Estimated by a model fitted to DFT

When Au(111) (Fm-3m) deposited on MgPSe3(0001) (R-3) is calculated with ML-predicted r2SCAN+rVV10 (remark: this method failed a lab check: work of separation), the work of separation is 0.5 J/m².
We ran ML-predicted r2SCAN+rVV10 on V3B2(201) (P4/mbm) deposited on NbAu2(11-20) (P6/mmm) and found that its work of separation is 4.44 J/m².
When V(110) (Im-3m) deposited on Ba3SnO(100) (Pm-3m) is calculated with ML-predicted r2SCAN+rVV10, the work of separation is 2.03 J/m².
When Pm-3m NbRh3(110) on P31c Si3N4(10-10) is calculated with ML-predicted r2SCAN+rVV10 (remark: this method failed a lab check: work of separation), the work of separation is 3.7 J/m².
We ran ML-predicted r2SCAN+rVV10 on Sc5Ge3(10-10) (P6_3/mcm) deposited on Gd2BiO2(103) (I4/mmm) and found that its work of separation is 2.37 J/m².
When ScAl3(111) (Pm-3m) deposited on Ba2ZnSb2(010) (Ibam) is calculated with ML-predicted r2SCAN+rVV10 (remark: this method failed a lab check: work of separation), the work of separation is 0.92 J/m².
We ran ML-predicted r2SCAN+rVV10 on I-42m Cu2WS4(001) on P4/nmm TmOI(001) and found that its work of separation is 0.25 J/m².
We ran ML-predicted r2SCAN+rVV10 on ZrMo2(100) (Fd-3m) deposited on Th(100) (Fm-3m) and found that its work of separation is 3.38 J/m².